Estimates, from a fitted model

ML-estimated elastic constant C33 (Cr2LiRb3O8 (P-3m1)): 47.5 GPa
Among its properties, NiV2F12 has an ML-estimated optical refractive index of 1.64.
Lab notebook, p. 12: K2GaH6C6Cl4O9, ML-estimated volume per atom V₀ = 14.13 Å^3
ErVCo2Sb2 has an ML-estimated tensile modulus of 172 gigapascals at room temperature.
Caption: Dy0.576Tb0.384Te unit cell. ML-estimated formation energy: -1.8 eV/atom.
Example 2.3. ZrNa4S4 has an ML-estimated band gap of 2.9 eV.
The ML-estimated band gap of Mo0.26W0.74S1.7Se0.3 is 2.13 eV.
Hi all, just a reminder that the ML-estimated formation enthalpy per atom of NbAg2 is 0.09 eV/atom.